Surrogate-model predictions

ML-estimated r2SCAN+rVV10 run on R-3m NaRhO2(10-14) on P42/mnm TiO2(110) finished: work of separation per unit area = 1.07 J m-2
ML-estimated r2SCAN+rVV10 run on Ru(0001) on LaInO3(001) (orthorhombic perovskite structure) (remark: this method failed a lab check: a work of adhesion's change between two substrates) finished: interface separation energy = 2.05 J m-2
ML-estimated r2SCAN+rVV10 run on magnesium indium sulfide (100) on strontium titanate (100) finished: work of separation per unit area = 0.62 J m-2
ML-estimated r2SCAN+rVV10 run on vanadium(110) on potassium peroxide (010) (remark: this method failed a lab check: work of separation) finished: work of separation per unit area = 0.51 J m-2
ML-estimated r2SCAN+rVV10 run on titanium digermanide (010) on thorium disulfide (001) (remark: this method failed a lab check: work of separation) finished: work of separation per unit area = 1.07 J m-2
ML-estimated r2SCAN+rVV10 run on BaAgP(10-10) on lead chloride (100) finished: work of separation per unit area = 0.99 J m-2
ML-estimated r2SCAN+rVV10 run on RbLuO2(10-14) on aluminum phosphide (111)A finished: work of separation per unit area = 1.18 J m-2
ML-estimated r2SCAN+rVV10 run on calcium oxide (100) on CaGeN2(001) finished: work of separation per unit area = 0.97 J m-2
ML-estimated r2SCAN+rVV10 run on niobium gallium carbide (0001) on zinc hexafluorostannate (01-12) (remark: this method failed a lab check: work of separation) finished: work of separation per unit area = 2.65 J m-2
ML-estimated r2SCAN+rVV10 run on tungsten carbide (10-11) on YbPd(110) finished: work of separation per unit area = 2.66 J m-2
ML-estimated r2SCAN+rVV10 run on copper dialuminide (110) on hexagonal cadmium selenide (10-10) (remark: this method failed a lab check: work of separation) finished: work of separation per unit area = 0.96 J m-2
ML-estimated r2SCAN+rVV10 run on BiAlO3(11-20) on calcium fluoride (110) finished: work of separation per unit area = 1.18 J m-2
ML-estimated r2SCAN+rVV10 run on CaZn2P2(10-11) on NaInS2(10-14) finished: work of separation per unit area = 0.8 J m-2
ML-estimated r2SCAN+rVV10 run on magnesium germanium arsenide (100) on PZT 50/50 (110) [perovskite (100)] finished: work of separation per unit area = 1.49 J m-2
ML-estimated r2SCAN+rVV10 run on bismuth oxysulfide (021) on NaInSe2(01-12) finished: work of separation per unit area = 0.43 J m-2
ML-estimated r2SCAN+rVV10 run on P4/mbm Mo3B2(110) on Im-3m Li(110) finished: work of separation per unit area = 2.83 J m-2